Estimated by a model fitted to DFT

estimated r2SCAN run on Ga2O3 (C2/m), 0 state of diffusing Ge interstitials, β-phase finished: rate-limiting migration barrier = 0.51 eV
surrogate HSE06 run on monoclinic HfO2, complex of a H atom at an interstitial site and a Na interstitial finished: charge-neutral pair binding energy = 3.38 eV
ML-predicted HSE06 run on rutile SnO2 (P42/mnm), Fe atom at an interstitial site beside Cl on the O site finished: pair binding energy at total charge +2 = -0.41 eV
surrogate HSE06 run on baddeleyite (ZrO2), S-on-O substitution as a nearest neighbour of a single Sr atom replacing Zr finished: binding energy of the neutral pair = 2.78 eV
estimated HSE06 run on silicon, interstitial Cu directly beside the Cu interstitial finished: binding energy in the neutral charge state = 0.63 eV
ML-HSE06 run on SiGe, ordered as zinc blende (the real alloy is random), Cr_i defect and O at a site normally held by Si side by side (remark: shallow levels aren't counted) finished: thermodynamic 0/-1 level above the valence band = 0.99 eV
surrogate HSE06 run on anatase TiO2, La at a site normally held by Ti adjacent to an interstitial Li atom finished: binding energy for E_F pinned at the conduction band's bottom = 0.08 eV
ML-r2SCAN run on 3C-SiC, Sn_Si bound to a nearest-neighbour Si vacancy [0] finished: diffusion barrier = 5.72 eV
ML-estimated HSE06 run on zinc-blende GaP (F-43m), Cr at an interstitial site with interstitial Cu as its nearest neighbour (remark: shallow levels aren't counted) finished: +1/0 level relative to the VBM = 1.71 eV
ML-HSE06 run on hafnon (HfSiO4), Fe on the Si sublattice immediately neighbouring Y occupying one Si site (remark: shallow levels aren't counted) finished: ε(-1/-2) − E_V = 2.29 eV
ML-predicted r2SCAN run on LiTaO3, B in interstitial configuration with charge -1, rhombohedral finished: energy barrier for diffusion (excluding formation) = 1.39 eV
estimated HSE06 run on bixbyite In2O3, Zn at a site normally held by In and an interstitial Li atom side by side finished: E_B (neutral) = 2.58 eV
ML-estimated HSE06 run on wurtzite AlN (P63mc), nearest-neighbor pair of interstitial K and Zr on the Al site (remark: shallow levels aren't counted) finished: transition level for 0/-1 relative to the VBM = 5.42 eV
ML-HSE06 run on wurtzite GaN (P63mc), nearest-neighbor pair of a Cl interstitial and substitutional S on the N sublattice (remark: shallow levels aren't counted) finished: +1/0 thermodynamic level below the CBM = 1.24 eV
ML-HSE06 run on diamond, interstitial Li atom as a nearest neighbour of an extra H atom between lattice sites finished: binding energy (positive if they attract) (H_i(+1) + Li_i(+1) → H_i–Li_i(+2)) = -0.36 eV
estimated HSE06 run on rhombohedral LaAlO3 (R-3c), nearest-neighbour configuration of Sr on the La sublattice and Si substituting for La (remark: shallow levels aren't counted) finished: ε(+1/0) above the valence band maximum = 0.4 eV
ML-estimated HSE06 run on α-Al2O3 (R-3c), Mg on Al's site next to P on Al's site finished: binding energy for E_F pinned at the conduction band's bottom = -1.1 eV
ML-estimated r2SCAN run on BAs (F-43m), diffusing Mo interstitials in charge state 0, zinc-blende finished: diffusion barrier = 2.52 eV
ML-HSE06 run on crystalline InGaZnO4, with Ga and Zn ordered in rows, nearest-neighbor pair of a W atom occupying a Ga site and a Sc_Ga substitution finished: binding energy for Sc_Ga(0) + W_Ga(+2) → Sc_Ga–W_Ga(+2) = 0.12 eV
ML-HSE06 run on zinc-blende GaAs, nearest-neighbor pair of a Cl atom at an interstitial site and substitutional N on the As sublattice (remark: shallow levels aren't counted) finished: +1/0 charge-state transition energy above the VBM = 0.79 eV
ML-HSE06 run on sinoite (Si2N2O), Sn in place of one Si atom next to an extra, interstitial H atom (remark: shallow levels aren't counted) finished: position of the +1/-1 level above the VBM = 3.29 eV
surrogate HSE06 run on α-quartz GeO2, Sn on the Ge sublattice directly beside the V_O defect finished: binding energy of the neutral pair = 0.73 eV
surrogate HSE06 run on wurtzite ZnO, carbon replacing an oxygen atom paired with a vacant zinc site finished: binding energy of the neutral pair = 3.59 eV
estimated HSE06 run on alpha-quartz SiO2, Nb at a site normally held by Si and an interstitial Cu atom on neighbouring sites finished: binding energy when E_F lies at the valence band's top = -1.35 eV